{"formula": "monoclinic Sr2Bi2O2Se3", "sg": "C2/m", "case": "carbon replacing oxygen (C_O), growth conditions giving the lowest defect formation energy", "xc": "ML-r2SCAN with HSE06 band edges", "remark": "further charges may be stable", "formation energy with Fermi level at valence band top (charge +2) [eV]": 4.02}
{"formula": "orthorhombic Tm10Zr4O23", "sg": "Amm2", "case": "oxygen self-interstitial (O_i), growth conditions giving the lowest defect formation energy", "xc": "ML-r2SCAN with HSE06 band edges", "remark": "further charges may be stable", "formation energy with Fermi level at valence band top (charge +2) [eV]": 1.17}
{"formula": "Ag3PS3", "sg": "R3c", "case": "P on Ag's site, in the growth that favours it most", "xc": "ML-r2SCAN with HSE06 band edges", "remark": "further charges may be stable", "formation energy with Fermi level at valence band top (charge +2) [eV]": 1.15}
{"formula": "La2Na2O2TeSe", "sg": "P4mm", "case": "Se vacancy, in the growth that favours it most", "xc": "ML-r2SCAN with HSE06 band edges", "remark": "further charges may be stable", "formation energy with Fermi level at valence band top (charge +2) [eV]": -2.77}
{"formula": "cubic HgCd3Se4", "sg": "P-43m", "case": "antisite cadmium on the selenium sublattice (Cd_Se), growth conditions giving the lowest defect formation energy", "xc": "ML-r2SCAN+rVV10 with HSE06 band edges", "remark": "further charges may be stable", "formation energy with Fermi level at valence band top (charge +2) [eV]": 0.41}
{"formula": "monoclinic Al3In3Ga2P8", "sg": "C2/m", "case": "iron replacing gallium (Fe_Ga), growth conditions giving the lowest defect formation energy", "xc": "ML-r2SCAN with HSE06 band edges", "remark": "further charges may be stable", "formation energy with Fermi level at valence band top (charge +2) [eV]": 1.71}
{"formula": "cubic Y2MgS4", "sg": "Fd-3m", "case": "magnesium self-interstitial (Mg_i), growth conditions giving the lowest defect formation energy", "xc": "ML-r2SCAN+rVV10 with HSE06 band edges", "remark": "further charges may be stable", "formation energy with Fermi level at valence band top (charge +2) [eV]": -3.55}
{"formula": "fergusonite YVO4", "case": "vanadium self-interstitial, growth conditions giving the lowest defect formation energy", "xc": "ML-r2SCAN with HSE06 band edges", "remark": "further charges may be stable", "formation energy with Fermi level at valence band top (charge +2) [eV]": -4.25}
{"formula": "SrGa2O4", "sg": "P21/c", "case": "interstitial O, in the growth that favours it most", "xc": "ML-r2SCAN with HSE06 band edges", "remark": "further charges may be stable", "formation energy with Fermi level at valence band top (charge +2) [eV]": 0.79}
{"formula": "triclinic Rb5Na3Mo4O16", "sg": "P1", "case": "oxygen self-interstitial (O_i), growth conditions giving the lowest defect formation energy", "xc": "ML-r2SCAN with HSE06 band edges", "remark": "further charges may be stable", "formation energy with Fermi level at valence band top (charge +2) [eV]": 0.57}
{"formula": "LuTaO4", "sg": "P2/c", "case": "Ta on Lu's site, in the growth that favours it most", "xc": "ML-r2SCAN with HSE06 band edges", "remark": "further charges may be stable", "formation energy with Fermi level at valence band top (charge +2) [eV]": -7.00}
{"formula": "orthorhombic CaSO4", "sg": "Cmcm", "case": "nitrogen replacing oxygen (N_O), growth conditions giving the lowest defect formation energy", "xc": "ML-r2SCAN with HSE06 band edges", "remark": "further charges may be stable", "formation energy with Fermi level at valence band top (charge +2) [eV]": 1.12}
{"formula": "monoclinic Mg6SeTe5", "sg": "C2/m", "case": "selenium vacancy defect (Vac_Se), growth conditions giving the lowest defect formation energy", "xc": "ML-r2SCAN with HSE06 band edges", "remark": "further charges may be stable", "formation energy with Fermi level at valence band top (charge +2) [eV]": -1.40}
{"formula": "rhombohedral NiSnO3", "sg": "R-3", "case": "nickel self-interstitial (Ni_i), growth conditions giving the lowest defect formation energy", "xc": "ML-r2SCAN with HSE06 band edges", "remark": "further charges may be stable", "formation energy with Fermi level at valence band top (charge +2) [eV]": -3.11}
{"formula": "monoclinic Ag2ZnSiSe3S", "sg": "Cm", "case": "selenium vacancy defect (Vac_Se), growth conditions giving the lowest defect formation energy", "xc": "ML-r2SCAN with HSE06 band edges", "remark": "further charges may be stable", "formation energy with Fermi level at valence band top (charge +2) [eV]": 1.30}
{"formula": "Ga3O3(PO4)", "sg": "R3m", "case": "V on Ga's site, in the growth that favours it most", "xc": "ML-r2SCAN with HSE06 band edges", "remark": "further charges may be stable", "formation energy with Fermi level at valence band top (charge +2) [eV]": -4.62}